Machine-learning estimates, not calculations

surrogate HSE06 run on rutile GeO2, Co interstitial next to substitutional Ag on the Ge site (remark: shallow levels aren't counted) finished: thermodynamic charge transition level (0/-1) from the valence band = 1.68 eV
ML-predicted HSE06 run on α-Al2O3, Re_Al-Cu_i pair (remark: shallow levels aren't counted) finished: energy of the +5/+4 transition above the valence band top = 0.71 eV
ML-HSE06 run on SiC, Zr on the C site paired with a C vacancy in the +2 charge state, 3C finished: migration barrier = 4.92 eV
estimated HSE06 run on beta-Ga2O3 (space group C2/m), single K interstitial paired with Sn on the Ga sublattice at nearest-neighbour distance finished: binding energy of the pair in charge state +2 = -0.38 eV
ML-HSE06 run on zinc-blende GaAs, Na_i interstitial beside Be substituting for Ga finished: binding energy (positive if they attract) (Be_Ga(-1) + Na_i(+1) → Be_Ga–Na_i(0)) = 0.34 eV
ML-r2SCAN run on HfO2 (space group P21/c), interstitial Se with charge -2, monoclinic finished: migration barrier = 1.95 eV
estimated HSE06 run on germanium, complex of Fe on the Ge site and a C atom at an interstitial site finished: complex binding energy, Fe_Ge(0) + C_i(0) → Fe_Ge–C_i(0) = 0.85 eV
estimated HSE06 run on wurtzite AlN, Fe occupying one Al site and the Be-on-Al substitution on neighbouring sites (remark: shallow levels aren't counted) finished: transition level for +1/0 relative to the VBM = 0.27 eV
ML-estimated HSE06 run on h-BN (space group P63/mmc), 1NN complex of a single Ga atom replacing N with Be at a site normally held by B finished: defect-pair binding energy for Be_B(-1) + Ga_N(-1) → Be_B–Ga_N(-2) = -0.85 eV
estimated HSE06 run on tungstenite (WS2) (space group P63/mmc), F on S's site next to Mo on W's site finished: energy lowering upon pairing, F_S(0) + Mo_W(0) → F_S–Mo_W(0) = 0.06 eV
surrogate r2SCAN run on Si3N4 (space group P63/m), Au on interstitial sites in charge state 0, β-phase finished: migration barrier = 0.23 eV
ML-predicted HSE06 run on bixbyite In2O3 (space group Ia-3), substitutional Fe on the In sublattice next to Si replacing an O atom finished: defect-pair binding energy for Fe_In(0) + Si_O(+5) → Fe_In–Si_O(+5) = 2.54 eV